# Properties predicted by machine learning for possibly hypothetical materials

[ML-DFT-r2SCAN] Sr3Ga4Ag15Ru3Rh2 [R-3m]: phonon-limited resistivity at 300 K = 39 μΩ cm
[ML-DFT-r2SCAN] hexagonal Rh3Ni3Ti2 [P6_3/mmc]: phonon-limited resistivity at 300 K = 22 μΩ cm
[ML-DFT-r2SCAN] rhombohedral Cr3V3As2 [R32]: phonon-limited resistivity at 300 K = 38 μΩ cm
[ML-DFT-r2SCAN] V2ZnMo2Pt8Au6 [Pmmm]: phonon-limited resistivity at 300 K = 25 μΩ cm
[ML-DFT-PBEsol] Y5PbS5 [C2/m]: phonon-limited resistivity at 300 K = 32 μΩ cm
[ML-DFT-r2SCAN] hexagonal Pd2ScZr [P6_3mc]: phonon-limited resistivity at 300 K = 54 μΩ cm
[ML-DFT-r2SCAN] cubic Zn3Be3Ta2Te2 [Pm-3m]: phonon-limited resistivity at 300 K = 35 μΩ cm
[ML-DFT-r2SCAN] orthorhombic AuTi2ZrN [Cmcm]: phonon-limited resistivity at 300 K = 42 μΩ cm
[ML-DFT-PBEsol] rutile-type rhodium dioxide: phonon-limited resistivity at 300 K = 11 μΩ cm
[ML-DFT-PBEsol] Ni3N [P6322]: phonon-limited resistivity at 300 K = 30 μΩ cm
[ML-DFT-PBEsol] MgIr2As2 [Pma2]: phonon-limited resistivity at 300 K = 71 μΩ cm
[ML-PBEsol with spin–orbit coupling] orthorhombic Ru2Y5Te2 [Cmce]: phonon-limited resistivity at 300 K = 162 μΩ cm